glassy Ge24Sb11Te65
functional: ML-r2SCAN with HSE06's shift
remark: a learned potential made the glass; this method failed a lab check
predicted band gap energy by the Tauc method: 0.52 eV

LiCdAlTe3 (Cm), Te vacancy, in the growth that favours it most
functional: ML-r2SCAN+rVV10 with HSE06 band edges
remark: further charges may be stable
formation energy with the Fermi level at midgap: 1.72 eV